Machine-learning estimates, not calculations

compound & space group & system & theory & remark & result \\
\hline
monoclinic HfO2 & - & Ba_Hf substitutional defect and substitutional P on the Hf site on neighbouring sites & ML-predicted HSE06 & - & neutral complex dissociation energy 4.18 eV \\
anatase TiO2 & I41/amd & Mg_Ti-F_i complex & ML-predicted HSE06 & - & association energy for Mg_Ti(0) + F_i(-1) → Mg_Ti–F_i(-1) 0.97 eV \\
CdTe & - & -1 state of I interstitial, zinc-blende & estimated r2SCAN & - & migration barrier 0.84 eV \\
C & Fd-3m & substitutional B on the C sublattice next to Sb at a C site & surrogate HSE06 & - & binding energy (positive if they attract) (B_C(-1) + Sb_C(+1) → B_C–Sb_C(0)) 0.92 eV \\
α-quartz SiO2 & - & vacancy of O next to interstitial Cu & estimated HSE06 & shallow levels aren't counted & position of the 0/-1 level above the VBM 6.13 eV \\
SiC & P63mc & H_Si–V_Si pair carrying total charge +1, 4H & surrogate r2SCAN & - & rate-limiting migration barrier 4.06 eV \\
GaAs & - & substitutional Ta on the Ga sublattice diffusing with a Ga vacancy carrying total charge -1, zinc-blende & surrogate r2SCAN & - & migration energy 1.99 eV \\
bulk hexagonal BN & - & interstitial N atom immediately neighbouring the Na_i defect & ML-estimated HSE06 & - & binding energy (positive if they attract) (N_i(-2) + Na_i(+1) → N_i–Na_i(-1)) 3.77 eV \\
monoclinic ZrO2 & P21/c & nearest-neighbor pair of a V_Zr vacancy and Y in place of one Zr atom & ML-estimated HSE06 & - & energy lowering upon pairing, Y_Zr(-1) + v_Zr(-4) → Y_Zr–v_Zr(-5) -0.5 eV \\
α-Al2O3 & - & S on the O site paired with Zn at an Al site & surrogate HSE06 & - & binding energy (positive if they attract) (S_O(+2) + Zn_Al(+1) → S_O–Zn_Al(+3)) 2.77 eV \\
GaP & F-43m & vacancy-mediated bromine diffusion, zinc-blende, on P's site, paired with a vacancy of P, charge +1 & surrogate r2SCAN & - & rate-limiting migration barrier 2.81 eV \\
CuAu-I ordered InGaAs2 & P-4m2 & Cl on As's site next to a vacancy of As, an ordered alloy & estimated HSE06 & - & binding energy (Fermi level at the conduction band's bottom) 0.32 eV \\
zinc-blende InP & - & C_i defect as a nearest neighbour of one S atom in place of a host P atom & ML-HSE06 & shallow levels aren't counted & transition level above valence band (+2/+1) 0.07 eV \\
2H-WSe2 & - & nearest-neighbor pair of Sc substituting for W and a Sb_W substitution & surrogate HSE06 & - & binding energy (Fermi level at mid-gap) -0.47 eV \\
cassiterite (SnO2) & - & complex of an As atom occupying a Sn site and a Nb_Sn substitution & surrogate HSE06 & - & complex binding energy with E_F at the conduction band's bottom 0.91 eV \\
Hf0.5Zr0.5O2 in hafnia's polar orthorhombic form, with Hf and Zr in alternate (001) planes & - & vacancy on the Zr site beside P substituting for Zr & ML-predicted HSE06 & - & binding energy (positive if they attract) (P_Zr(+1) + v_Zr(-2) → P_Zr–v_Zr(-1)) 1.19 eV \\
wurtzite GaN & - & Be on Ga's site next to La on Ga's site & ML-HSE06 & - & pair binding energy (Be_Ga(0) + La_Ga(+1) → Be_Ga–La_Ga(+1)) 1.04 eV \\
litharge-type SnO & - & V_O-Co_i complex & ML-estimated HSE06 & - & pair binding energy for a Fermi level at the valence band's top 0.29 eV \\
zircon, ZrSiO4 & - & O on the Zr site beside Hf on the Zr site & surrogate HSE06 & - & binding energy (positive if they attract) (between neutral defects) 0.24 eV \\
wurtzite ZnO & P63mc & complex of substitutional Zn on the O site and a single Te atom replacing O at nearest-neighbour separation & ML-estimated HSE06 & - & binding energy with pair and constituents neutral 0.67 eV \\
wurtzite AlN & - & Hf on Al's site next to Nb on Al's site & surrogate HSE06 & - & pair binding energy at total charge -2 1.51 eV \\
β-Ga2O3 & C2/m & V_Ga-O_i pair & ML-estimated HSE06 & shallow levels aren't counted & energy of the +2/+1 transition above the valence band top 1.04 eV \\
bixbyite Sc2O3 & - & interstitially diffusing Pt in the +2 charge state & estimated r2SCAN & - & kinetic barrier to long-range diffusion 1.79 eV \\
rock-salt MgO & - & P at a Mg site paired with a V_Mg vacancy & ML-HSE06 & - & binding energy (positive if they attract) (Fermi level at the valence band's top) 0.99 eV \\